Estimated by a model fitted to DFT

crystal, theory, remark, work of separation [J/m²]
CaO2H2 (0001) on a TbVO4 (100) substrate, estimated r2SCAN+rVV10, -, 0.62
LuMg (100) on a cubic ZnS (100) substrate, estimated r2SCAN+rVV10, this method failed a lab check: work of separation, 3.33
HfW2 (110) on a MgB2 (10-11) substrate, estimated r2SCAN+rVV10, -, 4.22
Pnma CoB(110) on P4/nmm Bi2OS2(001), estimated r2SCAN+rVV10, this method failed a lab check: work of separation, 1.2
Pm-3m LaB6(111) on Fm-3m Au(111), estimated r2SCAN+rVV10, -, 1.83
FePt (001) on a SrN2O6 (100) substrate, estimated r2SCAN+rVV10, this method failed a lab check: work of separation, 3.81
NbP (001) on a SiGe (110) substrate, estimated r2SCAN+rVV10, this method failed a lab check: work of separation, 3.77
Sb2TeSe2 (0001) on a RbYS2 (0001) substrate, estimated r2SCAN+rVV10, -, 0.26
IrO2 (101) on a MgMoO4 (110) substrate, estimated r2SCAN+rVV10, this method failed a lab check: work of separation, 1.39
TmTl (110) on a CuBSe2 (103) substrate, estimated r2SCAN+rVV10, this method failed a lab check: work of separation, 1.66
Ni (001) in contact with WB (112), estimated r2SCAN+rVV10, "this method has passed no lab check, and failed one on pairs that react", 4.72
F-43m CdTe(100) on P63/mmc MoS2(0001), estimated r2SCAN+rVV10, -, 0.25
P63/mmc Zr(10-10) on R-3c Cr2O3(01-12), estimated r2SCAN+rVV10, this method failed a lab check: work of separation, 4.06
Pm-3m Cu3Au(110) on Fd-3m TiW(110) [bcc (110)], estimated r2SCAN+rVV10, -, 4.02
ZnSnAs2 (110) on a PbF2 (110) substrate, estimated r2SCAN+rVV10, -, 0.74
PrCd (111) on a Zn (10-10) substrate, estimated r2SCAN+rVV10, -, 2.03
HfB2 (0001) on a ZrB12 (111) substrate, estimated r2SCAN+rVV10, -, 8.93
ThN (100) on a TbZn (111) substrate, estimated r2SCAN+rVV10, -, 2.15
F-43m NiMnSb(110) on Pm-3m YB6(110), estimated r2SCAN+rVV10, -, 2.73
Ru(0001) on TiO2(100) (rutile structure), estimated r2SCAN+rVV10, this method failed a lab check: a work of adhesion's change between two substrates, 1.32
PrCd (111) on a TiAl (110) substrate, estimated r2SCAN+rVV10, -, 2.1
NdB6 (111) on a ZrTe2 (0001) substrate, estimated r2SCAN+rVV10, -, 0.46
ZrPtGe (100) on an Ir3Si4 (100) substrate, estimated r2SCAN+rVV10, -, 4.25
Pt (100) on a MgI2 (0001) substrate, estimated r2SCAN+rVV10, this method failed a lab check: work of separation, 0.59
Bi2Al4O9 (100) on a KZnF3 (110) substrate, estimated r2SCAN+rVV10, -, 0.66
MoGe2 (101) on a Ni3Si (100) substrate, estimated r2SCAN+rVV10, -, 4.59
Ta3B2 (110) on a Ti2AlN (0001) substrate, estimated r2SCAN+rVV10, -, 5.3
NdSb (100) on a NbP (001) substrate, estimated r2SCAN+rVV10, -, 2.35
Ni(111) on TiO2(110) (rutile structure), estimated r2SCAN+rVV10, this method failed a lab check: a work of adhesion's change between two substrates, 1.49
CaTi2O4 (001) on a ferroelectric orthorhombic ZrO2 (110) substrate, estimated r2SCAN+rVV10, this method failed a lab check: work of separation, 1.92
Zr5Si3 (0001) on a KLaTe2 (0001) substrate, estimated r2SCAN+rVV10, this method failed a lab check: work of separation, 0.74
SrHg (111) on a HfSe3 (001) substrate, estimated r2SCAN+rVV10, this method failed a lab check: work of separation, 1.58